Estimates for ideal, clean interfaces

Within ML-r2SCAN+rVV10, P-3m1 Ta2C(01-11) on I4/mmm NbPd3(001) is found to have a work of separation of 4.6 J/m².